Machine-learning estimates, not calculations

1. cubic BN, F at a N site next to Na on the B site: ML-estimated HSE06 binding energy (positive if they attract) (F_N(+2) + Na_B(-2) → F_N–Na_B(0)) 4.92 eV
2. β-Si3N4, one Si atom in an interstitial position in the first coordination shell of the Ga-on-Si substitution: ML-predicted HSE06 binding energy (positive if they attract) (Fermi level at the conduction band's bottom) -0.85 eV